{"formula": "Zr3WN6", "sg": "Ia-3", "case": "(111) surface", "xc": "ML-r2SCAN", "valence band maximum below the vacuum level [eV]": 5.38}
{"formula": "(100) MgNa2Cl4 surface", "sg": "#62", "xc": "ML-r2SCAN", "valence band maximum below the vacuum level [eV]": 7.50}
{"formula": "(0001) BeLiN surface", "sg": "#160", "xc": "ML-r2SCAN", "valence band maximum below the vacuum level [eV]": 2.28}
{"formula": "(11-20) HfBeCl6 surface", "sg": "#163", "xc": "ML-r2SCAN+rVV10", "valence band maximum below the vacuum level [eV]": 8.21}
{"formula": "(310) BeCsB3O6 surface", "sg": "#33", "xc": "ML-r2SCAN", "valence band maximum below the vacuum level [eV]": 5.62}
{"formula": "(100) PbNaPS4 surface", "sg": "#62", "xc": "ML-r2SCAN+rVV10", "valence band maximum below the vacuum level [eV]": 5.53}
{"formula": "(0001) Ga2MgH2F6 surface", "sg": "#164", "xc": "ML-r2SCAN+rVV10", "valence band maximum below the vacuum level [eV]": 8.78}
{"formula": "Sc2(CN2)NCl", "sg": "Cmmm", "case": "(131) surface", "xc": "ML-r2SCAN", "valence band maximum below the vacuum level [eV]": 5.19}
{"formula": "(001) Bi2TlSbTe2Cl6 surface", "sg": "#5", "xc": "ML-r2SCAN+rVV10", "valence band maximum below the vacuum level [eV]": 6.09}
{"formula": "(021) ZrCeBa2S6 surface", "sg": "#14", "xc": "ML-r2SCAN", "valence band maximum below the vacuum level [eV]": 5.54}
{"formula": "(100) InBeCsAs2 surface", "sg": "#62", "xc": "ML-r2SCAN+rVV10", "valence band maximum below the vacuum level [eV]": 2.89}
{"formula": "(130) BiMg2O6P surface", "sg": "#63", "xc": "ML-r2SCAN", "valence band maximum below the vacuum level [eV]": 5.92}